Surrogate-model predictions for possibly hypothetical materials (not calculations).

VWTe2S2 in #187; ML-r2SCAN+rVV10; slope of ln(magnetic moment) vs. ln(volume) 0.80
CuMnO4 in #14; ML-r2SCAN+U; slope of ln(magnetic moment) vs. ln(volume) 0.56
LiY6Ni2 in #71; ML-DFT-r2SCAN; slope of ln(magnetic moment) vs. ln(volume) 2.03
MnCuSiSnSe6 in P3; ML-DFT-r2SCAN; slope of ln(magnetic moment) vs. ln(volume) 0.24
Cr2In2Te2RhS4 in P-3m1; ML-DFT-r2SCAN; slope of ln(magnetic moment) vs. ln(volume) 0.31
LaRu2Sb2 in P4/nmm; ML-DFT-r2SCAN; slope of ln(magnetic moment) vs. ln(volume) 3.92
Ba2MnSe2F2 in P-4m2; ML-r2SCAN+rVV10; slope of ln(magnetic moment) vs. ln(volume) 0.13
Cu2ZrSn in #225; ML-DFT-r2SCAN; slope of ln(magnetic moment) vs. ln(volume) 1.74
Hf16TiFe7Pt8 in #38; ML-DFT-r2SCAN; slope of ln(magnetic moment) vs. ln(volume) 3.13
Ti3CuSb2(PO4)6 in R3; ML-r2SCAN+U; slope of ln(magnetic moment) vs. ln(volume) 0.03
Sc3Mn2PdAl3 in Amm2; ML-DFT-r2SCAN; slope of ln(magnetic moment) vs. ln(volume) 0.75
NiGaF5 in #5; ML-r2SCAN+U; slope of ln(magnetic moment) vs. ln(volume) 0.00
Be3VO4 in #65; ML-r2SCAN+U; slope of ln(magnetic moment) vs. ln(volume) 0.30
LaCuNb2O7Cl in #15; ML-DFT-r2SCAN; slope of ln(magnetic moment) vs. ln(volume) 0.11
ZnGa2CoIr3Ru in #51; ML-DFT-r2SCAN; slope of ln(magnetic moment) vs. ln(volume) 1.03
Ir2RhGa in #225; ML-DFT-r2SCAN; slope of ln(magnetic moment) vs. ln(volume) 3.57
Sr2V2TeSe2S5 in P4/mbm; ML-r2SCAN+rVV10; slope of ln(magnetic moment) vs. ln(volume) 1.05
PbTaMoO6 in #102; ML-r2SCAN+U; slope of ln(magnetic moment) vs. ln(volume) 0.32
Ti3MoN4 in #65; ML-DFT-r2SCAN; slope of ln(magnetic moment) vs. ln(volume) 6.08
CuSc3O(PO4)3 in #11; ML-r2SCAN+U; slope of ln(magnetic moment) vs. ln(volume) 0.01
BaCu2(AsO4)2 in P1; ML-DFT-r2SCAN; slope of ln(magnetic moment) vs. ln(volume) 0.04
TiCu3Si3 in #129; ML-DFT-r2SCAN; slope of ln(magnetic moment) vs. ln(volume) 3.80
Nb2CoIn3 in #194; ML-DFT-r2SCAN; slope of ln(magnetic moment) vs. ln(volume) 1.59
BaNiPd2 in #160; ML-DFT-r2SCAN; slope of ln(magnetic moment) vs. ln(volume) 1.05